Task: estimate the ML-r2SCAN with HSE06 band edges result for Mg_S in MgGa2S4 [No. 121] (in the growth that favours it most) (remark: further charges may be stable).
Answer: formation energy with the Fermi level at midgap 2.5 eV

Q: What does ML-r2SCAN with HSE06's shift give for amorphous Al40Zr32Si28 oxide (remark: a learned potential made the glass; this method failed a lab check)?
A: The estimated band gap energy by the Tauc method is 5.6 eV.

Task: estimate the ML-r2SCAN, quasi-harmonic to first order result for YNbBi2 [No. 194].
Answer: r2SCAN-calculated average linear thermal expansivity at room temperature 10 ×10⁻⁶ K⁻¹

Task: estimate the ML-PBEsol+U result for Ag2Cu3F12 [P-1].
Answer: ε_s 10